Estimates from a network trained on simulations for known or invented materials.

crystal, space group, functional, result
Co2HfGa, Fm-3m, ML-r2SCAN, unscreened plasma energy of free electrons 4.0 eV
Ga3InSb4, "R-3, no. 148", ML-r2SCAN+rVV10, states at Fermi level 0.014 per eV per atom
Ga2S3, "Imm2, no. 44", ML-r2SCAN+rVV10 and r2SCAN, size of hydrostatic d 1.6 pC/N
Ca2RhSi3, "Fmmm, no. 69", ML-r2SCAN, sunlight absorbed by an opaque piece 48 %
Au2MgRbSSe3, "P1, no. 1", ML-r2SCAN+rVV10, hole density of states mass 3.0 m_e
O9V2Zn4, "P2_1, no. 4", ML-r2SCAN, mean longitudinal polar phonon 54 meV
Ti3IrPb6O16, P-3, ML-r2SCAN, colour CIELAB (L*) 54
B3Pt7Ti, "Cm, no. 8", ML-r2SCAN, colour CIELAB (L*) 79